melt-quenched amorphous Zn₀.₄₇In₀.₃₅Ga₀.₁₈O₁.₂₆₅ by ML-DFT (r2SCAN) (remark: a learned potential made the glass) => static dielectric constant ε0 13.9
melt-quenched amorphous Al₀.₉₁Nb₀.₀₉O₁.₅₉ by ML-DFT (r2SCAN) (remark: a learned potential made the glass) => static dielectric constant ε0 9.8
melt-quenched amorphous Sb₅₄Se₃₄Te₁₂ by ML-DFT (r2SCAN) (remark: a learned potential made the glass) => static dielectric constant ε0 39.3
melt-quenched amorphous Ga₂₁Ge₅₉Se₂₀ by ML-DFT (r2SCAN) (remark: a learned potential made the glass) => static dielectric constant ε0 19.3
amorphous 85.1SiO₂·11.5B₂O₃·3.4Al₂O₃ by ML-DFT (r2SCAN) (remark: a learned potential made the glass) => static dielectric constant ε0 3.78
melt-quenched amorphous Al₀.₄₂Si₀.₂₇Li₀.₁₉P₀.₁₂O₁.₅₆₅ by ML-DFT (r2SCAN) (remark: a learned potential made the glass) => static dielectric constant ε0 5.98
amorphous B73W27 oxynitride with 24% N by ML-DFT (r2SCAN) (remark: a learned potential made the glass) => static dielectric constant ε0 6.60
amorphous La55Ta24Hf14Mg7 oxide by ML-DFT (r2SCAN) (remark: a learned potential made the glass) => static dielectric constant ε0 22.5
amorphous N63Bi37 oxide by ML-DFT (r2SCAN) (remark: a learned potential made the glass) => static dielectric constant ε0 16.3
amorphous Mg64Ca36 oxynitride with 16% N by ML-DFT (r2SCAN) (remark: a learned potential made the glass) => static dielectric constant ε0 12.5
melt-quenched amorphous Si₀.₄₆Zr₀.₂₉B₀.₂₅OxNy (N/(N+O) = 0.57) by ML-DFT (r2SCAN) (remark: a learned potential made the glass) => static dielectric constant ε0 11.4
melt-quenched amorphous Al₀.₉₁Zr₀.₀₉OxNy (N/(N+O) = 0.16) by ML-DFT (r2SCAN) (remark: a learned potential made the glass) => static dielectric constant ε0 10.2